compound	symmetry	theory	r2SCAN+SOC band gap [eV]
Rb4LaZr2AuSe9	P2/m	ML-r²SCAN + spin-orbit coupling	0.57
O8Pb2STe	No. 112	ML-r²SCAN + spin-orbit coupling	3.03
S5H6N2O5	P-1	ML-r²SCAN + spin-orbit coupling	3.21
Ge2O7Tl6	No. 147	ML-r²SCAN + spin-orbit coupling	1.79
C16H8O3	No. 31	ML-r²SCAN + spin-orbit coupling	1.98
yttrium lithium sulfide (YLi3S3)	No. 148	ML-r²SCAN + spin-orbit coupling	3.28
As4Cs6O3	No. 11	ML-r²SCAN + spin-orbit coupling	1.09
rubidium lead telluride (Rb2Pb2Te3)	No. 62	ML-r²SCAN + spin-orbit coupling	0.86
H2SeO4	C2/c	ML-r²SCAN + spin-orbit coupling	4.38
sodium platinum protactinium sulfide (NaPtPaS3)	No. 63	ML-r²SCAN + spin-orbit coupling	0.56
As2MnMo2O12	No. 14	ML-r²SCAN + spin-orbit coupling	1.58
bismuth niobium oxide (Bi7Nb3O18)	No. 12	ML-r²SCAN + spin-orbit coupling	2.24